Formula & Symmetry & Case & Functional & Remark & Result \\
\hline
Na$_8$CeO$_6$ & R$\bar{3}$, rhombohedral & - & ML-r2SCAN meta-GGA & - & static dielectric constant 9.1 \\
interface between NbTa and amorphous SiO$_2$ & - & - & ML-r2SCAN meta-GGA & a learned potential made the glass & unrelaxed work of separation 2.51 J/m^2 \\
InCr$_2$Se$_4$ & Fd$\bar{3}$m, cubic & (111) surface plane & ML-RPBE & - & E$_{ads}$(H) from RPBE 0.01 eV \\
H solute in Ru at 600 K & - & - & ML-r2SCAN meta-GGA & - & free energy of grain boundary segregation -0.50 eV \\
Ba$_2$NaSiBiS$_3$F$_6$ & P3, trigonal & calculated at 300 K & ML-r2SCAN meta-GGA & - & isotope-pure lattice thermal conductivity (LTC) 0.92 W/mK \\
Mo$_3$Ga/AlAs(110) stack & - & - & ML-r2SCAN with HSE06 band edges & this method failed a lab check & electron injection barrier 0.74 eV \\
Ba7Ca5 & C2/m & - & ML-r2SCAN meta-GGA & - & rigidity modulus 5.9 GPa \\
amorphous Ge66Se16Te18 & - & - & ML-r2SCAN+D3 & a learned potential made the glass & formation energy E$_f$ 0.01 eV atom⁻¹ \\
MgCu$_2$/AlGaN$_2$(000$\bar{1}$) stack & - & - & ML-r2SCAN meta-GGA & - & interfacial energy σ 1.35 J/m^2 \\
FrThP3PdO12 & C2/c & - & ML-r2SCAN meta-GGA & without LO-TO splitting & highest-frequency Γ mode without LO–TO splitting 1190 cm-1 \\
YS3 & P-421m & - & ML-HSE06 hybrid DFT & - & optical permittivity ε$_{opt}$ 6.45 \\
Tl$_8$TiO$_6$ & R$\bar{3}$, rhombohedral & Al atom occupying an O lattice site, under the most favorable growth conditions for the defect & ML-r2SCAN with HSE06 band edges & further charges may be stable & E$_{form}$ (E$_F$ at midgap) 4.67 eV \\
Nb & - & dilute-limit Pt incorporation & ML-r2SCAN meta-GGA & - & E$_{sol}$ relative to the pure solute element -1.91 eV \\
ScTi$_2$GaN & P4/mmm, tetragonal & - & ML-r2SCAN meta-GGA & - & estimated bandgap 0.00 eV \\
Ni$_{68}$Zr$_{32}$ metallic glass & - & - & ML-r2SCAN meta-GGA & a learned potential made the glass & ρ 8.15 g/cm3 \\
BiZn$_2$VO$_6$ & P$\bar{1}$, triclinic & - & ML-r2SCAN meta-GGA & - & rigidity modulus 34.4 GPa \\
antifluorite Na$_2$O & - & Na interstitial migration, ion charge: 1, path: the easiest & ML-r2SCAN on a learned potential's paths & - & activation energy for migration 0.37 eV \\
Co$_2$AlO$_6$ & P4$_2$/mnm, tetragonal & (110) surface plane & ML-r2SCAN meta-GGA & - & vacuum work function 6.91 eV \\
Ta(110) bonded to thortveitite-type Sc$_2$Si$_2$O$_7$(110) & - & - & ML-r2SCAN+rVV10 with HSE06 band edges & - & electron injection barrier 1.60 eV \\
Zn$_2$SnF$_6$ & P$\bar{3}$1m, trigonal & calculated at 300 K & ML-r2SCAN meta-GGA & - & isotope-pure lattice thermal conductivity (LTC) 1.69 W/mK \\
Ca2SnTe3 & P4/nmm & - & ML-r2SCAN+rVV10 & - & compression modulus 42.6 GPa \\
a-Si$_{0.97}$Sc$_{0.03}$O$_{1.077}$N$_{0.606}$ & - & - & ML-r2SCAN meta-GGA & a learned potential made the glass & formation energy E$_f$ -2.15 eV atom⁻¹ \\
Co2Pd3ZnAl3 & I4mm & - & ML-r2SCAN meta-GGA & - & intraband plasma frequency 4.97 eV \\
Ba3Sn2VO9 & C2/m & - & ML-r2SCAN+rVV10 & - & rigidity modulus 106 GPa \\